Machine-learning estimates, not calculations

According to ML-HSE06, a complex of phosphorus substituting for aluminum and an iron atom at an interstitial site in theta-Al2O3 (remark: shallow levels aren't counted) has a position of the +5/+4 level above the VBM of 0 eV.

According to ML-HSE06, Ba on Be's site next to Sr on Be's site in wurtzite BeO has a binding energy for Ba_Be(-2) + Sr_Be(0) → Ba_Be–Sr_Be(-2) of 1.25 eV.

At the ML-HSE06 level, the Se-on-O substitution adjacent to the Sr-on-La substitution in rhombohedral LaAlO3 shows a stabilization energy of the pair in Se_O(+2) + Sr_La(-1) → Se_O–Sr_La(+1) of 0.51 eV.

According to ML-estimated HSE06, a complex of one Lu atom in place of a host C atom and one C atom in place of a host Si atom at nearest-neighbour separation in 4H-SiC has a charge-conserving binding energy for C_Si(0) + Lu_C(+1) → C_Si–Lu_C(+1) of 2.58 eV.

According to ML-HSE06, an extra Cu atom between lattice sites and substitutional Bi on the Ge site on neighbouring sites in diamond-cubic Ge (Fd-3m) has a neutral binding energy of -0.04 eV.

At the surrogate HSE06 level, the Ba_Ge-Li_i complex in quartz-type GeO2 shows a binding energy (positive if they attract) (between neutral defects) of 4.81 eV.

According to ML-predicted HSE06, one Be atom in an interstitial position paired with a vacancy left by a missing Zn atom at nearest-neighbour distance in wurtzite ZnO (P63mc) has a pair binding energy (v_Zn(-2) + Be_i(+2) → v_Zn–Be_i(0)) of 4.15 eV.

According to ML-predicted HSE06, the vanadium interstitial paired with the Li interstitial in diamond (C) (remark: shallow levels aren't counted) has an ε(+/0) − Ev of 3.04 eV.

According to ML-estimated HSE06, a single W atom replacing Ga with Mg substituting for Ga as its nearest neighbour in zinc-blende GaAs has a binding energy (positive if they attract) (Mg_Ga(-1) + W_Ga(+1) → Mg_Ga–W_Ga(0)) of 0.35 eV.

At the surrogate HSE06 level, the Ni interstitial in the first coordination shell of the Mg-on-Ga substitution in beta-Ga2O3 (C2/m) (remark: shallow levels aren't counted) shows a +1/0 ionization level above the VBM of 3.02 eV.

According to surrogate r2SCAN, Sb on interstitial sites carrying total charge +5 in LiTaO3 (rhombohedral) has a migration barrier of 3.49 eV.

At the estimated HSE06 level, a complex of an As atom occupying an O site and a missing In atom in InGaZnO4 (P2/m) (an ordered alloy) (remark: shallow levels aren't counted) shows a thermodynamic charge transition level (0/-1) from the valence band of 2.58 eV.

According to surrogate HSE06, the Si-on-B substitution adjacent to interstitial Fe in c-BAs has an equilibrium binding energy at mid-gap of 0.04 eV.

According to ML-HSE06, Cu on Zn's site next to interstitial Li in cubic ZnS (remark: shallow levels aren't counted) has a distance of the +1/0 level below the conduction band of 3.05 eV.

At the ML-estimated HSE06 level, the nearest-neighbour configuration of a single Ca atom replacing Hf and a single Na interstitial in monoclinic HfO2 (P21/c) (remark: shallow levels aren't counted) shows a E(+1/-1) − E_VBM of 0.96 eV.

According to ML-predicted HSE06, the nearest-neighbour pair of the Mn-on-Y substitution and the Zr-on-Y substitution in bixbyite Y2O3 (remark: shallow levels aren't counted) has a ε(0/-1) referenced to the valence band edge of 5 eV.

At the ML-predicted HSE06 level, an O atom at an interstitial site beside interstitial Ni in monoclinic ZrO2 (P21/c) shows a binding energy for Ni_i(+2) + O_i(+1) → Ni_i–O_i(+3) of 0.14 eV.

According to ML-predicted HSE06, the nearest-neighbour pair of Na occupying one Si site and I at a site normally held by O in alpha-quartz SiO2 (P3221) (remark: shallow levels aren't counted) has a location of ε(+2/+1) above the valence band edge of 1.49 eV.

According to surrogate HSE06, Al_i [+3] in Si (diamond-cubic) has a long-range migration barrier of 1.29 eV.

At the surrogate HSE06 level, N substituting for O paired with one Re atom in place of a host Sn atom at nearest-neighbour distance in alpha-SnO (P4/nmm) (remark: shallow levels aren't counted) shows a transition level above valence band (+2/+1) of 0.52 eV.

According to surrogate HSE06, Be at an interstitial site and the N vacancy on neighbouring sites in wurtzite GaN (P63mc) has a reaction energy gain for v_N(-1) + Be_i(+2) → v_N–Be_i(+1) of 2.68 eV.

At the surrogate HSE06 level, the Ti-on-W substitution immediately neighbouring one Ti atom in place of a host W atom in bulk 2H-WSe2 shows a binding energy of the complex formed via Ti_W(-1) + Ti_W(0) → Ti_W–Ti_W(-1) of 0.19 eV.

At the surrogate HSE06 level, one Ca atom in place of a host In atom and one Zn atom in place of a host In atom on neighbouring sites in CuAu-I ordered InGaAs2 (an ordered alloy) shows a binding energy (Fermi level at the conduction band's bottom) of -0.28 eV.

According to ML-estimated HSE06, the first-neighbour pair formed by one Sn atom in place of a host Zn atom and one Na atom in an interstitial position in cubic ZnSe (remark: shallow levels aren't counted) has a +1/0 thermodynamic level (from VBM) of 2.41 eV.